ErAu on AlGaN2 (0001) | ML-DFT (r2SCAN) | interface energy 0.46 J/m²
CoAl on β-Ga2O3 (-201) | ML-DFT (r2SCAN) | interface energy -1.59 J/m²